Estimates, from a fitted model

ML-estimated thermal conductivity [W/(m K)]:
AgTlZr (Cmc21, no. 36), 5.0
Ag5CsO3, 0.81
Na8SiTe6, 0.77
BiKTe2, 0.78
Cl6CoCs4, 0.64
CeCuSb8Zn9, 1.88
Zr0.784Ce0.336Ir0.98Sb0.9, 3.51
Mn2.76Cd0.24Sb, 3.36
SrO3, 1.72
Ir0.97Te1.25P0.75, 9.7
Sr3SmIr2O9, 1.91
Mg2Si0.1Ge0.9, 4.26
Sr2Sn0.5Si0.5, 0.74
H6PtSi4O6, 3.07
NiBi2O4, 2.00
GaNO4, 2.76